Task: estimate the ML-DFT (r2SCAN) result for the (001) tetragonal BaNi2P2 surface (I4/mmm).
Answer: tensile surface stress averaged over directions 0.92 N/m

Task: estimate the ML-r2SCAN+rVV10 result for monoclinic Y2MoO6(100) covered by tin selenide (100) (Pnma).
Answer: interface dipole 0.06 eV

Q: What does ML-DD-r2SCANH with spin-orbit coupling give for monoclinic Mg4Ti5CO16 (Cm)?
A: The excess of the least direct gap over the band gap by DD-r2SCANH is 0.064 eV.

Q: What does ML-DFT (r2SCAN) give for hexagonal Sc3CrC2N2 (P63/mmc)?
A: The elastic constant (C33) is 404 GPa.

Task: estimate the ML-r2SCAN+rVV10 result for tetragonal ordered Ba0.8Sr0.2H2 (I4/m).
Answer: hole density of states mass 1.55 m_e

Task: estimate the ML-DFT (r2SCAN) result for CaTaRh (P4/nmm).
Answer: universal anisotropy index 0.87

Task: estimate the ML-DFT (r2SCAN) result for Y2Pt3AgGe4 (P-4m2).
Answer: bulk over shear modulus 4.03

Task: estimate the ML-DFT (r2SCAN) result for monoclinic Y16Sc8Sn3Pb9S12 (Cc).
Answer: bulk over shear modulus 1.65

Task: estimate the ML-r2SCAN+U result for monoclinic NiCo2F6 (C2/m) (absolute temperature 300 K).
Answer: median speed (heat carriers) 2.80 km/s

Q: What does ML-DFT (r2SCAN) give for orthorhombic BaZn2MoN4 (Pmn21) (absolute temperature 300 K)?
A: The frequency below which heat is carried (90%) is 124 cm-1.

Task: estimate the ML-DFT (r2SCAN) result for orthorhombic ZrIrB4 (Cmmm).
Answer: wavelength (dip in reflectance) 560 nm

Task: estimate the ML-DFT (r2SCAN) result for orthorhombic MoCu3 (Imm2).
Answer: reflectance (550 nm) 61.1 %